# Learned estimates of DFT results for materials that may not exist

Hf7SiO16 in P1, neutral O monovacancy, O-rich chemical potentials by ML-r2SCAN → energy of formation 6.19 eV
Sr2Ga in P63/mmc, neutral Ga vacancy, Ga-rich by ML-r2SCAN → energy of formation 0.96 eV
indium monoselenide in R3m, neutral In monovacancy, In-rich chemical potentials by ML-r2SCAN+rVV10 → energy of formation 2.52 eV
MgAg5Au4 in P-1, neutral Au monovacancy, Au-rich chemical potentials by ML-r2SCAN → energy of formation 0.77 eV
calcium ferrite in P21/m, neutral Fe monovacancy, Fe-rich chemical potentials by ML-r2SCAN → energy of formation 6.05 eV
ordered In0.875Ga0.125Sb in F-43m, neutral Sb monovacancy, Sb-rich chemical potentials by ML-r2SCAN+rVV10 → energy of formation 2.44 eV
KSi2N3 in P63/mmc, neutral N vacancy, N-rich by ML-r2SCAN → energy of formation 5.13 eV
Ac4PdS3 in Cmmm, neutral S monovacancy, S-rich chemical potentials by ML-r2SCAN+rVV10 → energy of formation 5.21 eV